Machine-learning estimates, not calculations

[ML-estimated r2SCAN+rVV10] hexagonal ZrNi3 (10-11)/CaCu5-type YCo5 (10-10): ideal work of separation = 4.4 J/m2
[ML-estimated r2SCAN+rVV10] Im-3m Nb(111) on I4/mcm Ni2B(211): ideal work of separation = 4.4 J/m2
[ML-estimated r2SCAN+rVV10] Pm-3m TmTl(111) on Im-3m Na(111): ideal work of separation = 1.1 J/m2
[ML-estimated r2SCAN+rVV10] Pt (001) on a SrMoO4 (001) (scheelite structure) substrate (remark: this method failed a lab check: a work of adhesion's change between two substrates): ideal work of separation = 0.8 J/m2
[ML-estimated r2SCAN+rVV10] Fm-3m CoSi2(111) on P63mc ZnO(0001)A (remark: this method failed a lab check: work of separation): ideal work of separation = 2.4 J/m2
[ML-estimated r2SCAN+rVV10] cubic ZrB12 (100)/cubic YN (100) (remark: this method failed a lab check: work of separation): ideal work of separation = 2 J/m2
[ML-estimated r2SCAN+rVV10] orthorhombic HfSi (110)/hexagonal V2AlC (0001): ideal work of separation = 3.9 J/m2
[ML-estimated r2SCAN+rVV10] Fm-3m Pt(111) on I4/mmm Y2BiO2(001): ideal work of separation = 4 J/m2
[ML-estimated r2SCAN+rVV10] hexagonal Co (0001)/bcc Cs (100): ideal work of separation = 1.1 J/m2
[ML-estimated r2SCAN+rVV10] ZrSi2-type HfGe2 (010)/trigonal PtSe2 (0001): ideal work of separation = 1.3 J/m2
[ML-estimated r2SCAN+rVV10] trigonal ZrTe2 (0001)/tetragonal K2PdCl4 (100) (remark: this method failed a lab check: work of separation): ideal work of separation = 0.2 J/m2
[ML-estimated r2SCAN+rVV10] hexagonal BaAg5 (11-21)/hexagonal Re (10-11): ideal work of separation = 2.7 J/m2